Estimated by a model fitted to DFT

α-SnO in P4/nmm, Lu at a site normally held by Sn with the W-on-Sn substitution as its nearest neighbour by surrogate HSE06 → neutral binding energy 0.96 eV
wurtzite GaN, F_i defect immediately neighbouring Cl at an interstitial site by ML-predicted HSE06 → binding energy (positive if they attract) (Cl_i(0) + F_i(-1) → Cl_i–F_i(-1)) 0.77 eV
Hf0.5Zr0.5O2 in hafnia's polar orthorhombic form, with Hf and Zr in alternate (001) planes, P_Zr-O_i pair by estimated HSE06 → E_B (neutral) 2.67 eV
InGaZnO4 in P2/m, Zr_In-V_O pair, an ordered alloy by surrogate HSE06 → complex binding energy for total charge +3 -0.55 eV
SiC, O_Si-V_Si pair carrying total charge -2, 3C by ML-estimated r2SCAN → rate-limiting migration barrier 5.44 eV
wurtzite AlN, complex of zinc substituting for aluminum and zirconium at an aluminum site by ML-predicted HSE06 → pair binding energy (Zn_Al(-1) + Zr_Al(0) → Zn_Al–Zr_Al(-1)) 0.18 eV
wurtzite ZnO, C_O-V_O pair, q = -2 by ML-predicted HSE06 → activation energy for migration 2.9 eV
sinoite (Si2N2O), nearest-neighbor pair of Y in place of one Si atom and a Ca atom occupying a Si site by ML-predicted HSE06 (remark: shallow levels aren't counted) → ε(+2/+1) referenced to the valence band edge 0.22 eV
monoclinic HfO2 in P21/c, Ca_Hf-Ca_Hf pair by ML-HSE06 → charge-conserving binding energy for Ca_Hf(-2) + Ca_Hf(-2) → Ca_Hf–Ca_Hf(-4) -0.78 eV
bulk hexagonal BN, nearest-neighbour pair of substitutional Cl on the N site and interstitial Cu by ML-estimated HSE06 → binding energy associated with Cl_N(0) + Cu_i(0) → Cl_N–Cu_i(0) 2.34 eV
diamond (C), S on C's site next to Se on C's site by ML-estimated HSE06 (remark: shallow levels aren't counted) → transition level above valence band (0/-1) 4.47 eV
diamond-cubic Ge, Zn replacing a Ge atom paired with an O_i interstitial by estimated HSE06 → neutral binding energy 0.21 eV
monoclinic ZrO2, As on Zr's site next to C on O's site by ML-estimated HSE06 (remark: shallow levels aren't counted) → thermodynamic charge transition level (-1/-3) from the valence band 4.16 eV
diamond cubic Si in Fd-3m, Bi_Si substitution beside an Ag_Si substitution by ML-predicted HSE06 → binding energy (positive if they attract) (Fermi level at mid-gap) 0.62 eV
bulk 2H-MoS2, complex of a Be_Mo substitution and C substituting for S by ML-HSE06 (remark: shallow levels aren't counted) → transition level above valence band (-2/-3) 1.36 eV
α-Al2O3, Ge_Al-W_Al pair by estimated HSE06 (remark: shallow levels aren't counted) → thermodynamic +4/+3 level above the valence band 1.87 eV